# Machine-learning estimates for possibly hypothetical materials (not first-principles results)

monoclinic WTi2Cr3O16 (P21/m) | ML-r²SCAN+rVV10 shifted to the HSE06 gap | onset of direct absorption at 1 per μm: 3.22 eV
CrO2(101) on Pd(111) | ML-r²SCAN+rVV10 | contact potential: 0.57 eV
tetragonal Nb4CuCo2 (P4/mmm) | ML-DFT (r2SCAN) | lead of parallel spins over the best other order: -15 meV per magnetic atom
Ba4Zn3In4AgAu (C2/m) | ML-DFT (r2SCAN) | daylight through a 10 nm film: 30.8 %
Fe3GeO6 (R3) | ML-r²SCAN+U | gap slope with pressure: -6 meV/GPa
tetragonal Fr3SbF8 (I-42m) | ML-r²SCAN+U shifted to the HSE06 gap | Abbe number: 76
cubic RuFeHfSi (F-43m), for T = 300 K | ML-DFT (r2SCAN) | lattice thermal conductivity: 15.8 W/(m K)
tetragonal Pt3Y2GeSi4 (P-4m2) | ML-DFT (r2SCAN) | mean sound speed: 2.41 km/s
InGa8NiRh6Se8 (P-4m2) | ML-r²SCAN+rVV10 | permittivity at 633 nm (ε1): 9.5
hexagonal ZnCo3Nb2 (P63/mmc) | ML-DFT (r2SCAN) | interband ε2 (0.75 eV): 71
orthorhombic KHSi2O5 (Pnma) | ML-DFT (r2SCAN) | r2SCAN gap without the coupling: 5.70 eV
Cs6RaBr8 (Fm-3m) | ML-r²SCAN+SOC | valence spin splitting: 0.00 meV
trigonal GaPt2Se5F (P-3m1) | ML-r²SCAN+SOC | conduction spin splitting coefficient α: 0.0000 eV Å
orthorhombic Ti2O3F2 (Immm) | ML-DFT (r2SCAN) | formation energy with spin-orbit coupling: -3.37 eV/atom
tetragonal Zn2BiLiBr8 (I4/mmm) | ML-r²SCAN shifted to the HSE06 gap | refractive index at 589 nm (across c): 2.13
trigonal Au6KCs3S5 (P31m) | ML-r²SCAN+rVV10 | estimated least direct gap with spin-orbit coupling: 2.42 eV
tetragonal NbScCo2Hf2 (I-42d) | ML-DFT (r2SCAN) | magnetisation: 0.013 T
NaPrO2 (P21/c), at 300 K | ML-DFT (r2SCAN) | median free path (heat carriers): 20.4 nm
orthorhombic PbTl4Ba2Rb8F18 (Cmcm) | ML-DFT (r2SCAN) | r2SCAN gap without the coupling: 3.96 eV
triclinic Fe3Tl9MgI17 (P1) | ML-r²SCAN+rVV10 and r²SCAN | hole Frohlich coupling: 5.3
monoclinic MnAs2Te2Br6 (C2/m) | ML-r²SCAN+U+rVV10 shifted to the HSE06 gap | onset of direct absorption at 10 per μm: 2.34 eV
amorphous La44Al43Zr13 oxide | ML-r²SCAN+rVV10 (remark: a learned potential made the glass) | mean bond length: 2.219 Å
Si(110) on Si(111), fit 2 | ML-r²SCAN+rVV10 | shortest distance across: 2.35 Å
orthorhombic Ag4ReTeSeO8 (P212121) | ML-DFT (r2SCAN) | estimated least direct gap: 0.74 eV
hexagonal Zn9Mn6Ca2 (P6/mmm) | ML-DFT (r2SCAN) | plasmonic quality −ε1/ε2 at 633 nm: 0.38
Sr2Li2H12PdPt (Fm-3m) | ML-DFT (r2SCAN) | ionic permittivity: 7.7
orthorhombic Lu7Ga5La (Imm2) | ML-DFT (r2SCAN) | elastic constant (C12): 40 GPa
monoclinic ZrZn2Te3 (C2/m) | ML-r²SCAN+rVV10 | volume: 27.5 Å³ per atom
triclinic C18H34B2FeN2 (P-1) | ML-r²SCAN+rVV10 shifted to the HSE06 gap | refractive index at 589 nm: 1.67
MnP4O12 (P3m1) | ML-r²SCAN+U | hole density of states mass: 12.0 m_e
rhombohedral B2GaMoO6 (R3), for T = 300 K | ML-r²SCAN+U | isochoric heat capacity: 2.74 MJ/(m³ K)
Li3AsO4 (P31) | ML-r²SCAN shifted to the HSE06 gap | onset of direct absorption at 10 per μm: 7.13 eV